crystal  symmetry  theory  estimated band gap [eV]
Au6IrAl3Mg6  P4/mbm, no. 127  ML-r²SCAN  0.0
LiLa4Al6Au  P4/mmm  ML-r²SCAN  0.0
VTa4CaO12  P212121, no. 19  ML-r2SCAN+U  1.2
BFeVO5  P-1, no. 2  ML-r2SCAN+U  0.9
MnAuKO4  Pc, no. 7  ML-r2SCAN+rVV10  1.3
ScMg2Li3O6  C2/m, no. 12  ML-r2SCAN+U  1.8
AgMg3Se4  P-43m  ML-r²SCAN  0.0
Ag3Ga3InAl7Y2  Fmmm, no. 69  ML-r²SCAN  0.0
BeSc3B5  R32, no. 155  ML-r2SCAN+rVV10  0.0
GdAg8Zn4  I4/mmm  ML-r²SCAN  0.0
YIrAu6  P-1  ML-r²SCAN  0.0
Rh4Ba5Ge10  P4/mbm, no. 127  ML-r²SCAN  0.0